Approximate values from a learned model for known or invented materials:

According to ML-r2SCAN with hybrid band edges, a monolayer WSe2 channel with an amorphous Lu0.5Si0.5O1.5N0.17 dielectric (remark: a learned potential made the glass; this method failed a lab check) has an electron barrier of 2.02 eV.

According to ML-r2SCAN with hybrid band edges, amorphous Nb0.8Ti0.2Te2.4 on GaSb (remark: a learned potential made the glass; this method failed a lab check) has an electron barrier of 1.21 eV.

At the ML-r2SCAN with hybrid band edges level, a monolayer WS2 channel with an amorphous B2Ge2O7 dielectric (remark: a learned potential made the glass; this method failed a lab check) shows an electron barrier of 1.60 eV.

According to ML-r2SCAN with hybrid band edges, a monolayer MoS2 channel with an amorphous Sr0.6Si0.4O1.4 dielectric (remark: a learned potential made the glass; this method failed a lab check) has an electron barrier of 3.63 eV.

According to ML-r2SCAN with hybrid band edges, amorphous Sc0.8Y0.2O1.5 on SiGe (remark: a learned potential made the glass; this method failed a lab check) has an electron barrier of 2.07 eV.

At the ML-r2SCAN with hybrid band edges level, a SiGe channel with an amorphous Al0.7Sc0.3O1.5 dielectric (remark: a learned potential made the glass; this method failed a lab check) shows an electron barrier of 2.24 eV.

At the ML-r2SCAN with hybrid band edges level, a GaN channel with an amorphous Hf2Ho2O7 dielectric (remark: a learned potential made the glass; this method failed a lab check; 4f levels left out) shows an electron barrier of 1.70 eV.

At the ML-r2SCAN with hybrid band edges level, a Si channel with an amorphous Nb0.9Mg0.1O1.43N0.61 dielectric (remark: a learned potential made the glass; this method failed a lab check) shows an electron barrier of -0.14 eV.

According to ML-r2SCAN with hybrid band edges, a 4H-SiC channel with an amorphous Hf0.8Si0.2O1.71N0.19 dielectric (remark: a learned potential made the glass; this method failed a lab check) has an electron barrier of 1.00 eV.

According to ML-r2SCAN with hybrid band edges, a 4H-SiC channel with an amorphous Hf0.9Ca0.1O1.9 dielectric (remark: a learned potential made the glass; this method failed a lab check) has an electron barrier of 0.85 eV.

According to ML-r2SCAN with hybrid band edges, a Ga2AsP channel with an amorphous Zr0.6Tm0.4O1.8 dielectric (remark: a learned potential made the glass; this method failed a lab check; 4f levels left out) has an electron barrier of 1.37 eV.

According to ML-r2SCAN with hybrid band edges, a Si channel with an amorphous Nb0.7Al0.3O2.2 dielectric (remark: a learned potential made the glass; this method failed a lab check) has an electron barrier of 0.33 eV.

According to ML-r2SCAN with hybrid band edges, amorphous Ca0.5Ta0.5O1.07N0.46 on 4H-SiC (remark: a learned potential made the glass; this method failed a lab check) has an electron barrier of -0.08 eV.

At the ML-r2SCAN with hybrid band edges level, amorphous Nb0.6Ga0.4O2.1 on monolayer MoSe2 (remark: a learned potential made the glass; this method failed a lab check) shows an electron barrier of 0.39 eV.

According to ML-r2SCAN with hybrid band edges, a monolayer WS2 channel with an amorphous Al2O3 dielectric (remark: a learned potential made the glass; this method failed a lab check) has an electron barrier of 1.79 eV.

At the ML-r2SCAN with hybrid band edges level, a monolayer MoS2 channel with an amorphous Al0.6Zr0.4O1.7 dielectric (remark: a learned potential made the glass; this method failed a lab check) shows an electron barrier of 2.16 eV.

According to ML-r2SCAN with hybrid band edges, a monolayer MoS2 channel with an amorphous Al0.6Ti0.4O1.7 dielectric (remark: a learned potential made the glass; this method failed a lab check) has an electron barrier of 1.20 eV.

According to ML-r2SCAN with hybrid band edges, amorphous Ti0.9Nd0.1O1.95 on monolayer MoSe2 (remark: a learned potential made the glass; this method failed a lab check; 4f levels left out) has an electron barrier of 0.26 eV.

At the ML-r2SCAN with hybrid band edges level, a SiGe3 channel with an amorphous Ta0.5Tb0.5O1.71N0.19 dielectric (remark: a learned potential made the glass; this method failed a lab check; 4f levels left out) shows an electron barrier of 1.74 eV.

At the ML-r2SCAN with hybrid band edges level, a monolayer MoSe2 channel with an amorphous Y0.8Ga0.2O1.5 dielectric (remark: a learned potential made the glass; this method failed a lab check) shows an electron barrier of 2.64 eV.

According to ML-r2SCAN with hybrid band edges, a GaN channel with an amorphous P0.9Ge0.1O2.45 dielectric (remark: a learned potential made the glass; this method failed a lab check) has an electron barrier of 4.49 eV.

At the ML-r2SCAN with hybrid band edges level, a 4H-SiC channel with an amorphous Ta0.9Nd0.1O1.75N0.44 dielectric (remark: a learned potential made the glass; this method failed a lab check; 4f levels left out) shows an electron barrier of -0.10 eV.

At the ML-r2SCAN with hybrid band edges level, a GaN channel with an amorphous SixSn1−xO2 (x = 0.9) dielectric (remark: a learned potential made the glass; this method failed a lab check) shows an electron barrier of 2.37 eV.

According to ML-r2SCAN with hybrid band edges, a monolayer MoTe2 channel with an amorphous Al0.8In0.2O1.5 dielectric (remark: a learned potential made the glass; this method failed a lab check) has an electron barrier of 0.46 eV.

At the ML-r2SCAN with hybrid band edges level, amorphous Tm0.8Hf0.2O1.6 on GaN (remark: a learned potential made the glass; this method failed a lab check; 4f levels left out) shows an electron barrier of 1.52 eV.

At the ML-r2SCAN with hybrid band edges level, amorphous Si0.7Al0.3O1.59N0.18 on GaN (remark: a learned potential made the glass; this method failed a lab check) shows an electron barrier of 3.69 eV.

At the ML-r2SCAN with hybrid band edges level, a 4H-SiC channel with an amorphous Hf0.9B0.1O1.95 dielectric (remark: a learned potential made the glass; this method failed a lab check) shows an electron barrier of 1.00 eV.

According to ML-r2SCAN with hybrid band edges, amorphous Sn0.6Nb0.4O2.2 on Si (remark: a learned potential made the glass; this method failed a lab check) has an electron barrier of -0.26 eV.

At the ML-r2SCAN with hybrid band edges level, a GaN channel with an amorphous Sc0.9Si0.1O1.55 dielectric (remark: a learned potential made the glass; this method failed a lab check) shows an electron barrier of 2.02 eV.

According to ML-r2SCAN with hybrid band edges, a Ge channel with an amorphous Sc0.8Y0.2O1.5 dielectric (remark: a learned potential made the glass; this method failed a lab check) has an electron barrier of 2.67 eV.

At the ML-r2SCAN with hybrid band edges level, a Si channel with an amorphous N0.7Ga0.3O2.2 dielectric (remark: a learned potential made the glass; this method failed a lab check) shows an electron barrier of 1.71 eV.

At the ML-r2SCAN with hybrid band edges level, a 4H-SiC channel with an amorphous InTaO4 dielectric (remark: a learned potential made the glass; this method failed a lab check) shows an electron barrier of -0.61 eV.